Li2CeS3 (P-4m2) was studied in ML-r2SCAN shifted to the HSE06 gap, where its refractive index for 589 nm light polarised parallel to the c-axis equals 3.0.
Within ML-DFT-r2SCAN, Tl3Ag3SnCl6F4 (P312) is found to have an effective electron mass in the c direction of 0.7 m0.